Properties predicted by machine learning (not first-principles results).

Task: estimate the ML-r2SCAN+rVV10 result for a neutral Te vacancy in Cs2SiTe3 (space group Imm2) (Te-rich).
Answer: defect formation enthalpy ΔHf 1.3 eV

Q: What does ML-r2SCAN give for a neutral O vacancy in Sm4ScNbSe2O8 (space group P-1) (O-rich)?
A: The defect formation enthalpy ΔHf is 6.1 eV.

Task: estimate the ML-r2SCAN result for a neutral Te monovacancy in tetragonal Cs2Te (space group P42/mnm) (Te-rich).
Answer: defect formation enthalpy ΔHf 3.8 eV

Task: estimate the ML-r2SCAN result for a neutral Sb monovacancy in tetragonal NbGaSb (space group P4/nmm) (Sb-rich).
Answer: defect formation enthalpy ΔHf 2.8 eV

Task: estimate the ML-r2SCAN result for a neutral O monovacancy in monoclinic Rb2Ag(CO3)2 (space group C2/m) (O-rich).
Answer: defect formation enthalpy ΔHf 2.1 eV

Task: estimate the ML-r2SCAN result for a neutral Ag vacancy in Ba2Mg3AgP4 (space group P-4m2) (Ag-rich).
Answer: defect formation enthalpy ΔHf 0.7 eV

Q: What does ML-r2SCAN+rVV10 give for a neutral S monovacancy in tetragonal LaBiS (space group P4/nmm) (S-rich)?
A: The defect formation enthalpy ΔHf is 4.4 eV.

Q: What does ML-r2SCAN give for a neutral Ni vacancy in MgNiRuSi (space group F-43m) (Ni-rich)?
A: The defect formation enthalpy ΔHf is 0.0 eV.

Q: What does ML-r2SCAN give for a neutral In monovacancy in orthorhombic In3PN (space group Cmcm) (In-rich)?
A: The defect formation enthalpy ΔHf is 0.6 eV.

Q: What does ML-r2SCAN give for a neutral N monovacancy in orthorhombic Hf2TiN (space group Immm) (N-rich)?
A: The defect formation enthalpy ΔHf is 4.5 eV.

Q: What does ML-r2SCAN give for a neutral B monovacancy in rhombohedral GaBO3 (space group R-3c) (B-rich)?
A: The defect formation enthalpy ΔHf is 10.2 eV.

Task: estimate the ML-r2SCAN result for a neutral Pt monovacancy in tetragonal YMg4Pt5 (space group P4/mmm) (Pt-rich).
Answer: defect formation enthalpy ΔHf 1.4 eV

Q: What does ML-r2SCAN give for a neutral Nb vacancy in Ra2AlNbO6 (space group Fm-3m) (Nb-rich)?
A: The defect formation enthalpy ΔHf is 15.3 eV.

Q: What does ML-r2SCAN give for a neutral Mg monovacancy in monoclinic Ba2AuMg3 (space group Cm) (Mg-rich)?
A: The defect formation enthalpy ΔHf is 0.5 eV.

Task: estimate the ML-r2SCAN result for a neutral Ru monovacancy in hexagonal Hf3RuC2 (space group P63/mmc) (Ru-rich).
Answer: defect formation enthalpy ΔHf 1.5 eV

Q: What does ML-r2SCAN give for a neutral S monovacancy in orthorhombic Hf5Al4S (space group Immm) (S-rich)?
A: The defect formation enthalpy ΔHf is 4.0 eV.

Task: estimate the ML-r2SCAN result for a neutral S monovacancy in orthorhombic NbPPd3S8 (space group Pbam) (S-rich).
Answer: defect formation enthalpy ΔHf 1.4 eV

Task: estimate the ML-r2SCAN result for a neutral Sn monovacancy in cubic NiZnSn (space group F-43m) (Sn-rich).
Answer: defect formation enthalpy ΔHf 2.4 eV

Task: estimate the ML-r2SCAN result for a neutral Si monovacancy in hexagonal ScNbSi (space group P-62m) (Si-rich).
Answer: defect formation enthalpy ΔHf 3.5 eV

Q: What does ML-r2SCAN+U give for a neutral Te vacancy in V3Te5 (space group P21) (Te-rich)?
A: The defect formation enthalpy ΔHf is 1.9 eV.

Q: What does ML-r2SCAN give for a neutral Ir vacancy in Na8Cr2Cd6PIr3 (space group P4mm) (Ir-rich)?
A: The defect formation enthalpy ΔHf is 1.1 eV.

Q: What does ML-r2SCAN+rVV10 give for a neutral Se monovacancy in tetragonal Ca3PbSe4 (space group I4/mmm) (Se-rich)?
A: The defect formation enthalpy ΔHf is 4.1 eV.

Q: What does ML-r2SCAN give for a neutral C vacancy in ScHf4C4 (space group I4/m) (C-rich)?
A: The defect formation enthalpy ΔHf is 2.4 eV.

Task: estimate the ML-r2SCAN result for a neutral Ti monovacancy in tetragonal SnTiIn3 (space group I-4m2) (Ti-rich).
Answer: defect formation enthalpy ΔHf 1.1 eV